Machine-learning estimates, not calculations

## θ-Al2O3 in C2/m, Sr at a site normally held by Al immediately neighbouring Mn on the Al sublattice
ML-predicted HSE06 results
remark: shallow levels aren't counted
(0/-1) level measured from the valence band maximum: 2.35 eV

## 3C-SiC in F-43m, complex of substitutional Br on the Si sublattice and Mg at a Si site
ML-predicted HSE06 results
remark: shallow levels aren't counted
transition level above valence band (0/-1): 1.65 eV

## fluorite CaF2, nearest-neighbor pair of silicon in place of one calcium atom and sulfur replacing a fluorine atom
ML-estimated HSE06 results
binding energy (positive if they attract) (between neutral defects): 3.47 eV

## HfO2, substitutional In on the Hf sublattice diffusing with a Hf vacancy in charge state -5, monoclinic
ML-r2SCAN results
rate-limiting migration barrier: 2.34 eV

## GaN in P63mc, W substituting Ga and migrating via a Ga vacancy carrying total charge -3, wurtzite
ML-estimated r2SCAN results
migration enthalpy: 2.51 eV

## TiO2 in I41/amd, Ta migration by the vacancy mechanism, anatase, on Ti's site, paired with a vacancy of Ti, charge -3
ML-r2SCAN results
hopping barrier for long-range diffusion: 2.85 eV

## diamond cubic Si, substitutional Ag on the Si site in the first coordination shell of interstitial F
estimated HSE06 results
remark: shallow levels aren't counted
location of ε(+1/0) above the valence band edge: 0.44 eV

## tetragonal ZrO2, W in interstitial configuration with charge +2
ML-predicted r2SCAN results
activation energy for migration: 2.07 eV

## beta-Si3N4, substitutional As on the N site paired with the P_Si substitutional defect at nearest-neighbour distance
estimated HSE06 results
E_B (neutral): 1.42 eV

## Si2N2O in Cmc21, Mn at an interstitial site and the Zr_Si substitutional defect on neighbouring sites
estimated HSE06 results
remark: shallow levels aren't counted
location of ε(+3/+2) above the valence band edge: 0.15 eV

## wurtzite AlN, complex of iron at an aluminum site and an Y_Al substitution
surrogate HSE06 results
remark: shallow levels aren't counted
E(+1/0) − E_VBM: 0.55 eV

## α-quartz SiO2 in P3221, K_Si-Fe_i pair
surrogate HSE06 results
complex binding energy with E_F at the conduction band's bottom: 0.93 eV

## zinc-blende GaAs, first-neighbour pair formed by the La-on-Ga substitution and a vacant Ga site
surrogate HSE06 results
binding energy in the neutral charge state: 0.66 eV